compound; space group; system; theory; result
rhombohedral ScBiO3; R3c; temp. 300 K; ML-DFT-r2SCAN; percentage contribution of four-phonon processes to the scattering of heat-carrying phonons 12
triclinic NaLa2Ga3S2O14; P-1; -; ML-r2SCAN+rVV10; widest phononic band gap 221 cm⁻¹
monoclinic Mg4Ag2Ni3; C2/m; -; ML-DFT-r2SCAN; Im ε_inter at ħω = 0.5 eV 75
triclinic Y5O7I; P-1; -; ML-r2SCAN+rVV10; energy of formation including the spin-orbit interaction -3.7 eV per atom